Output of a DFT surrogate for materials that may not exist (not simulated directly):

- Pd(100)/1L-GaSe contact: ML-r2SCAN+rVV10 with HSE06 band edges (remark: this method failed a lab check) electron barrier 1.20 eV
- Ge₃As₂Te₆ (Cm), (10-1) surface plane, from the bulk band edges: ML-r2SCAN+rVV10 ionization energy 4.50 eV
- Pd(001) on Al2O3(11−20) (corundum structure): ML-r2SCAN+rVV10 with HSE06 band edges electron barrier 3.82 eV
- BaGeTe3 (P212121): ML-r2SCAN mean linear thermal expansion at 300 K 20.8 ppm/K